All results below come from a machine-learned surrogate that estimates what the named method would give; none is a calculation or measurement. Some random noise has been added.

We consider In(101) in contact with rock salt-type TaN(110) across an interface containing Cl at a dose of 1.4e15 cm^-2 (remark: not checked against measurements), for which the estimated r2SCAN relaxed work of separation is about 1.9 J/m².
Estimated minimum segregation energy (interface minus semiconductor interior, at the most favourable site) for the P-on-Si substitution at the Si(001) face beneath a layer of VH2 (remark: an idealized interface) (estimated r2SCAN): about -0.8 eV.
The association energy (energy released on pairing, with all species neutral) for an interstitial Cl atom and a single Al interstitial on neighbouring sites in bixbyite Sc2O3, according to estimated HSE06, is about 5.1 eV.
Within estimated r2SCAN+rVV10, the work of adhesion (energy per area to part the interface into relaxed surfaces, leaving the impurity where the energy is lower) for Rh(111) on Ta-ended tungsten carbide-type TaN(0001) with H at 3.8 atoms per nm² where the two meet (remark: this method has passed no lab check, and failed one on pairs that react) comes to 5.2 J/m2.
What does estimated r2SCAN give for the interface segregation energy (referenced to the dopant inside the semiconductor, negative if the best interface site attracts it) of an interstitial B atom at the buried interface of Nb3Ge (A15)-covered Ge(110) (remark: an idealized interface)? -3.5 eV.
Density functional theory with estimated r2SCAN puts the work of separation (relaxed separated slabs minus the joined interface, per unit area, with the impurity on its preferred side) for the Tl(0001)/KBr(001) (rock salt structure) junction incorporating Cl at a dose of 7.0e14 cm^-2 (remark: not checked against measurements) at about 0.0 J/m2.
System: the Ag3Sb/Si(111) interface with the B-on-Si substitution (remark: an idealized interface); functional: estimated r2SCAN; dopant segregation energy (positive if the dopant prefers the semiconductor interior to every interface site): about 0.0 eV.
In this work, the pair binding strength (energy by which the neutral pair lies below its separate neutral constituents) for a single N vacancy and a single P atom replacing Al in adjacent positions in the wurtzite AlN lattice at the estimated HSE06 level is 1.3 eV.
Within estimated HSE06, the pairwise binding energy for α-quartz SiO2 containing an interstitial Fe atom and interstitial Au as nearest neighbours (remark: all defects neutral) comes to 2.5 eV.
Q: What is the estimated r2SCAN relaxed work of separation (cost per unit area of detaching the film, with the impurity on the more favourable face) for the Cd(0001)/zinc blende-type SiC(110) boundary decorated with 10.0 Al atoms per square nanometre (remark: not checked against measurements)? A: 0.9 J/m2.
Estimated HSE06 predicts the binding energy for Si containing an extra O atom between lattice sites and interstitial Au as nearest neighbours (remark: all defects neutral) to be 0.5 eV.
